Every entry in this file is a machine-learned estimate of what the listed functional would return, not a calculated or measured result. Some random noise has been added.

This section concerns the Be_Si substitutional defect at the junction of Zr3Cu4Si2 and Si(110) (remark: an idealized interface), whose bulk-to-interface transfer energy (dopant energy at the best interface site minus that in the semiconductor) in ML-predicted r2SCAN is about -2.4 eV.
Note that the ML-predicted r2SCAN dopant segregation energy (positive if the dopant prefers the semiconductor interior to every interface site) for one B atom in an interstitial position at the boundary between Ge(001) and a film of HfGe2 (C49) (remark: an idealized interface) is -3.27 eV.
In the ML-predicted r2SCAN description of an interface between Pt and Si(110) containing Cl at an interstitial site (remark: an idealized interface), the segregation energy (negative when the best interface site is more stable than a site inside the semiconductor) is -4.9 eV.
Question: For the ZrC (rock salt)/Si(110) heterointerface hosting Sn at a site normally held by Si (remark: an idealized interface), what is the bulk-to-interface segregation energy in ML-predicted r2SCAN? Answer: -0.06 eV.
The ML-predicted r2SCAN data give the segregation energy (energy change on moving the dopant from inside the semiconductor to its most stable interface site) for the Co_i defect in the interfacial region of RhSb (relaxed from COD 9009911)/Si(001) (remark: an idealized interface) as -1.96 eV.
Next is the In_Ge substitutional defect where Pd2Si (Fe2P type) meets Ge(111) (remark: an idealized interface), where ML-predicted r2SCAN puts the segregation energy at about -1.3 eV.
For a single Te atom replacing Si at the buried interface of SrSi-covered Si(110) (remark: an idealized interface), we find the ML-predicted r2SCAN segregation energy (dopant energy at the best interface site minus that inside the semiconductor) to be -2.3 eV.
